Surrogate-model predictions

* monoclinic hafnium(IV) oxide, complex of a substitutional Sr impurity at the Hf site and the vanadium interstitial: estimated HSE06 hybrid DFT pair binding energy for Fermi energy at mid-gap (positive = bound) 1.5 eV
* α-Al2O3, substitutional Lu on the Al site and O at an interstitial site on neighbouring sites: ML-HSE06 charge-neutral pair binding energy 0.64 eV
* zinc-blende GaAs, Mg-on-Ga substitution immediately neighbouring one Mg atom in place of a host Ga atom: estimated HSE06 binding energy in the neutral charge state -0.05 eV
* rhombohedral LaAlO3 [R-3c], Mo_La-Zn_Al complex: ML-estimated HSE06 (remark: shallow levels aren't counted) ε(+3/+2) above the valence band maximum 0.23 eV